To the reader: each result here is what a machine-learned model estimates the named functional would give, not a calculation or measurement. Some random noise has been added.

Applied to gold(111) on dinickel silicide (210) with B at an areal density of 6.4 nm^-2 where the two meet (remark: this method has passed no lab check, and failed one on pairs that react), ML-estimated r²SCAN+rVV10 gives the work of separation (relaxed separated slabs minus the joined interface, per unit area, with the impurity on its preferred side) as 2.5 J m-2.
ML-estimated r²SCAN+rVV10 interfacial work of separation for nickel monoaluminide (110) deposited over 4.8e14 Mn atoms per square centimetre on vanadium disilicide (11-21) (remark: this method has passed no lab check, and failed one on pairs that react): about 2.9 J m-2.
In the ML-estimated DFT (r2SCAN) description of iron(110) on nickel germanide (011) with 12.2 atoms/nm² of B where the two meet (remark: not checked against measurements), the relaxed adhesion energy (work per area to split the interface, minimized over which surface keeps the impurity) is 2.3 J m-2.
Note on iridium(111) on palladium silicide (11-21) with Al at 1.9 atoms per nm² trapped beneath the film (remark: this method has passed no lab check, and failed one on pairs that react): relaxed adhesion energy (work per area to split the interface, minimized over which surface keeps the impurity) with ML-estimated r²SCAN+rVV10 is 3.6 J m-2.
The predicted relaxed film-substrate work of separation for the nickel monoaluminide (110)/Y-terminated yttrium diboride (11-21) boundary decorated with 5.6e14 atoms/cm² of O (remark: this method has passed no lab check, and failed one on pairs that react), using ML-estimated r²SCAN+rVV10, is 0.7 J m-2.
For nickel monoaluminide (110) on vanadium monoboride (101) with 1.3e15 atoms/cm² of H where the two meet (remark: not checked against measurements), the ML-estimated DFT (r2SCAN) relaxed work of adhesion is 1.1 J m-2.
The work of separation that ML-estimated DFT (r2SCAN) assigns to an interface holding Mn at 11.7 atoms per nm² between niobium(110) and Zr-terminated calcium zirconate (010) (remark: not checked against measurements) is 1.76 J m-2.
For tin(100)/dinickel boride (101) with a sheet density of 7.5e14 N atoms per cm² between film and substrate (remark: this method has passed no lab check, and failed one on pairs that react), the ML-estimated r²SCAN+rVV10 relaxed work of separation (impurity left on the energetically preferred surface) is about 1.2 J m-2.
In the ML-estimated DFT (r2SCAN) description of the tin(100)-on-platinum silicide (210) interface carrying O impurities at 8.3e14 cm⁻² (remark: not checked against measurements), the relaxed separation work (lower of the values for leaving the impurity on the film or on the substrate) is 1.3 J m-2.
Method: ML-estimated r²SCAN+rVV10; property: film-substrate work of separation (including relaxation, with the impurity remaining on the surface where it is more stable); structure: nickel(001) bonded to tetragonal zirconia-structured zirconia(101) with 13.2 Mg atoms per square nanometre in between (remark: this method failed a lab check: a work of adhesion's change between two substrates); value: about 1.2 J m-2.
As for lithium carbonate (001) covered first with B at an areal density of 8.7 nm^-2 and then with iridium(001) (remark: not checked against measurements), the relaxed interfacial work of separation with ML-estimated DFT (r2SCAN) comes out at 0.37 J m-2.
